Estimated by a model fitted to DFT

Within ML-predicted HSE06, substitutional fluorine on the carbon site complexed with substitutional boron on the carbon site in 4H-carborundum is found to have a pairing energy (> 0 is attractive) for B_C⁻ + F_C³⁺ ⇌ (B_C–F_C)²⁺ of 1.59 eV.

Within estimated HSE06, a vanadium interstitial defect complexed with substitutional phosphorus on the hafnium site in monoclinic hafnium(IV) oxide (space group P2_1/c) is found to have a pairing energy (> 0 is attractive) for P_Hf⁺ + vanadium_i⁺ ⇌ (P_Hf–vanadium_i)²⁺ of 1.07 eV.